Machine-learning estimates, not calculations

Calculations on vacancy-mediated Fe diffusion in GaAs [F-43m] (zinc-blende, on Ga's site, paired with a vacancy of Ga, charge -2) with estimated HSE06 yield a migration enthalpy of 2.08 eV.
Calculations on Si on Hf's site next to interstitial Hf in m-HfO2 with surrogate HSE06 (remark: shallow levels aren't counted) yield a position of the +4/+3 level above the VBM of 3.3 eV.
With ML-HSE, we obtain for Ga on Si's site next to vanadium (V, which isn't a vacancy) on C's site in 4H-SiC [P63mc] (remark: shallow levels aren't counted) a (+1/0) CTL above the VBM of 0.95 eV.
With ML-predicted HSE, we obtain for a complex of interstitial vanadium and interstitial N in ZnGaInO4 [P2/m, No. 10] (long-range-ordered alloy) a binding energy of the complex for (N_{i}-vanadium_{i})^{•} formed from N_{i}′ + vanadium_{i}^{••} (positive = bound) of 1.95 eV.
With estimated HSE06, we obtain for the C-on-Si substitution in the first coordination shell of a single Li interstitial in quartz (SiO2) [P3221] a binding energy of the complex formed via C_Si(0) + Li_i(-1) → C_Si–Li_i(-1) of 2.17 eV.
Calculations on Li at a site normally held by B in the first coordination shell of Y at a site normally held by B in h-BN [P63/mmc] with ML-estimated HSE06 yield a binding energy with pair and constituents neutral of 2.29 eV.
With ML-HSE06, we obtain for the nearest-neighbour configuration of In occupying one Hf site and Zn substituting for Hf in Hf0.5Zr0.5O2 in hafnia's polar orthorhombic form, with Hf and Zr in alternate (001) planes (remark: shallow levels aren't counted) a +1/0 ionization level above the VBM of 0.57 eV.
Calculations on In occupying one Si site as a nearest neighbour of one Mg atom in place of a host Hf atom in hafnon (HfSiO4) with estimated HSE06 yield a binding energy (positive if they attract) (between neutral defects) of 1.1 eV.
With surrogate HSE06, we obtain for an interstitial Be atom paired with one Te atom in place of a host O atom at nearest-neighbour distance in α-Al2O3 a neutral-state association energy of 0.56 eV.
With ML-r2SCAN, we obtain for Fe_int [+1] in tetragonal ZrO2 a rate-limiting migration barrier of 1.94 eV.
With ML-predicted HSE06, we obtain for the Sc interstitial carrying total charge +3 in InP (zinc-blende) a long-range migration barrier of 1.68 eV.
With ML-HSE06, we obtain for B on Sc's site next to Na on Sc's site in cubic Sc2O3 [Ia-3] (remark: shallow levels aren't counted) a transition level above valence band (0/-1) of 1.44 eV.